Estimated by a model fitted to DFT

Q: What does ML-predicted HSE06 give for a single Ca atom replacing Hf and substitutional Br on the O site side by side in monoclinic HfO2 (remark: shallow levels aren't counted)?
A: The transition level above valence band (+3/+1) is 0.61 eV.

Q: What does ML-estimated HSE06 give for the Mg_Zr-S_O complex in monoclinic ZrO2 (space group P21/c) (remark: shallow levels aren't counted)?
A: The energy of the +4/+2 transition above the valence band top is 1.53 eV.